{"compound": "Mg2TiRuO6", "space_group": "Fm-3m", "method": "ML-HSE", "predicted energy gap [eV]": 0.92}
{"compound": "cadmium metaniobate", "space_group": "Pnma", "method": "ML-HSE", "predicted energy gap [eV]": 4.45}
{"compound": "Nb7B2", "space_group": "I4/mmm", "method": "ML-HSE", "predicted energy gap [eV]": 0.00}
{"compound": "NZP-type rubidium zirconium phosphate", "method": "ML-DD-r²SCANH with spin-orbit coupling", "predicted energy gap [eV]": 8.62}
{"compound": "C8H14F3PSe", "space_group": "P-1", "method": "ML-HSE", "predicted energy gap [eV]": 4.63}
{"compound": "UCrAcO6", "space_group": "P-31c", "method": "ML-HSE", "predicted energy gap [eV]": 3.31}
{"compound": "K2SH2Se", "space_group": "Pm", "method": "ML-HSE", "predicted energy gap [eV]": 4.15}
{"compound": "C4H9Cu2MoNO9", "space_group": "C2/m", "method": "ML-HSE", "predicted energy gap [eV]": 3.74}
{"compound": "Hf4ZrMn2O12", "space_group": "P4/nbm", "method": "ML-HSE", "predicted energy gap [eV]": 3.87}
{"compound": "HgMgLiTlTe4", "space_group": "I-4", "method": "ML-HSE", "predicted energy gap [eV]": 1.26}
{"compound": "barium uranate", "space_group": "Pbcm", "method": "ML-HSE", "predicted energy gap [eV]": 3.93}
{"compound": "Ag2GeRuPtF12", "space_group": "P2_1/m", "method": "ML-HSE", "predicted energy gap [eV]": 2.23}
{"compound": "AlBeY2BO7", "space_group": "P2_1", "method": "ML-HSE", "predicted energy gap [eV]": 6.74}
{"compound": "Nd10Mg6Nb9Si20", "space_group": "R-3m", "method": "ML-HSE", "remark": "4f levels left out", "predicted energy gap [eV]": 0.00}
{"compound": "Au3Ag2CaSr2N3", "space_group": "C2/m", "method": "ML-HSE", "predicted energy gap [eV]": 0.00}
{"compound": "AuYSrSe2S", "space_group": "Cmcm", "method": "ML-HSE", "predicted energy gap [eV]": 2.07}
{"compound": "CsNi(CN)2Cl", "space_group": "Cc", "method": "ML-HSE", "predicted energy gap [eV]": 4.08}
{"compound": "Li2La8V2In2O21", "space_group": "P-1", "method": "ML-HSE", "predicted energy gap [eV]": 3.79}
{"compound": "Ba3SrO", "space_group": "C2/c", "method": "ML-HSE", "predicted energy gap [eV]": 0.00}
{"compound": "C20H22Br2ScI2O2", "space_group": "P-1", "method": "ML-HSE", "predicted energy gap [eV]": 2.74}
{"compound": "C11H11CaNO7", "space_group": "P-1", "method": "ML-HSE", "predicted energy gap [eV]": 3.92}
{"compound": "LiCsTeBr6", "space_group": "P312", "method": "ML-HSE", "predicted energy gap [eV]": 3.37}
{"compound": "GeSbSe4", "space_group": "R-3m", "method": "ML-HSE", "predicted energy gap [eV]": 0.00}
{"compound": "Pd3AsSe2S2", "space_group": "Fmm2", "method": "ML-HSE", "predicted energy gap [eV]": 0.00}